Within ML-r²SCAN + SOC, CsNa3Li16I20 (P21, no. 4) is found to have a CB spin splitting of 0.0 meV.

NaCr2O5(AsO4) (Pmmn, no. 59) was studied in ML-r²SCAN + SOC, where its CB spin splitting equals 0.0 meV.

LiRhF4 (P21/c, no. 14) was studied in ML-r²SCAN + SOC, where its CB spin splitting equals 0.0 meV.

NiIn4Te7 (Pmmn, no. 59) was studied in ML-r²SCAN + SOC, where its CB spin splitting equals 0.0 meV.

La2SbTe5Br (Pnma, no. 62) was studied in ML-r²SCAN + SOC, where its CB spin splitting equals 0.0 meV.

Within ML-r²SCAN + SOC, Zr2H6SrN8O4 (C2/c, no. 15) is found to have a CB spin splitting of 0.0 meV.

Mg2HfS4 (P21/m, no. 11) was studied in ML-r²SCAN + SOC, where its CB spin splitting equals 0.0 meV.

SrIr4As6 (C2/c) was studied in ML-r²SCAN + SOC, where its CB spin splitting equals 0.0 meV.

Cs2Hg(CO3)2 (C2/m, no. 12) was studied in ML-r²SCAN + SOC, where its CB spin splitting equals 0.0 meV.

CsSe3S3 (C2/c, no. 15) was studied in ML-r²SCAN + SOC, where its CB spin splitting equals 0.0 meV.

Within ML-r²SCAN + SOC, Ca2La4Au4C13 (P-1) is found to have a CB spin splitting of 0.0 meV.

C18H20N2Bi2 (P-1, no. 2) was studied in ML-r²SCAN + SOC, where its CB spin splitting equals 0.0 meV.